Machine-learning estimates for real and hypothetical materials (not calculations)

ML-DFT (r2SCAN) predicts that Al in the Au matrix (T = 650 K) has a Gibbs free energy of grain boundary segregation of -0.3 eV.
ML-DFT (r2SCAN) gives C in the W matrix (T = 600 K) a Gibbs free energy of grain boundary segregation of -2.8 eV.
ML-DFT (r2SCAN) gives Rh in the Ti matrix (T = 750 K) a Gibbs free energy of grain boundary segregation of -0.5 eV.
ML-DFT (r2SCAN) gives Sc in hcp Co at 450 K a Gibbs free energy of grain boundary segregation of -0.7 eV.
ML-DFT (r2SCAN) predicts that the K impurity in HCP Co at T = 900 K has a Gibbs free energy of grain boundary segregation of -1.7 eV.
ML-DFT (r2SCAN) gives N in the Pt matrix (T = 450 K) a Gibbs free energy of grain boundary segregation of -0.4 eV.
ML-DFT (r2SCAN) gives Sc in the Ti matrix (T = 900 K) a Gibbs free energy of grain boundary segregation of -0.1 eV.
ML-DFT (r2SCAN) gives Si in the Co matrix (T = 800 K) a Gibbs free energy of grain boundary segregation of -0.3 eV.
ML-DFT (r2SCAN) gives B in Al at 700 K a Gibbs free energy of grain boundary segregation of -0.8 eV.
ML-DFT (r2SCAN) predicts that Sn in the Mo matrix (T = 450 K) has a Gibbs free energy of grain boundary segregation of -0.9 eV.
ML-DFT (r2SCAN) predicts that Hg in the Rh matrix (T = 600 K) has a Gibbs free energy of grain boundary segregation of -0.7 eV.
ML-DFT (r2SCAN) gives Zn in the Ag matrix (T = 600 K) a Gibbs free energy of grain boundary segregation of -0.1 eV.
ML-DFT (r2SCAN) predicts that Y in the W matrix (T = 850 K) has a Gibbs free energy of grain boundary segregation of -1.9 eV.
ML-DFT (r2SCAN) gives N in the Pt matrix (T = 600 K) a Gibbs free energy of grain boundary segregation of -0.4 eV.
ML-DFT (r2SCAN) predicts that Pt in the Au matrix (T = 650 K) has a Gibbs free energy of grain boundary segregation of -0.1 eV.
ML-DFT (r2SCAN) gives Tc in the Cu matrix (T = 750 K) a Gibbs free energy of grain boundary segregation of -0.3 eV.
ML-DFT (r2SCAN) gives V in the W matrix (T = 900 K) a Gibbs free energy of grain boundary segregation of -0.2 eV.
ML-DFT (r2SCAN) gives Se in the Pd matrix (T = 750 K) a Gibbs free energy of grain boundary segregation of -0.7 eV.
ML-DFT (r2SCAN) predicts that Sc in Rh at 700 K has a Gibbs free energy of grain boundary segregation of -0.5 eV.
ML-DFT (r2SCAN) gives Y in the Ni matrix (T = 900 K) a Gibbs free energy of grain boundary segregation of -1.7 eV.
ML-DFT (r2SCAN) gives In in Ru at 800 K a Gibbs free energy of grain boundary segregation of -0.7 eV.
ML-DFT (r2SCAN) gives V in Ni at 400 K a Gibbs free energy of grain boundary segregation of -0.2 eV.
ML-DFT (r2SCAN) predicts that Si in Ni at 850 K has a Gibbs free energy of grain boundary segregation of -0.4 eV.
ML-DFT (r2SCAN) predicts that Br in the Ru matrix (T = 550 K) has a Gibbs free energy of grain boundary segregation of -1.6 eV.